## KCaVO4 (Cmcm)
ML-r²SCAN shifted to the HSE06 gap results
birefringence Δn at 589 nm: 0.058

## monoclinic ScGdSm7Sb7O31 (P2_1/c, #14)
ML-r²SCAN shifted to the HSE06 gap results
birefringence Δn at 589 nm: 0.0251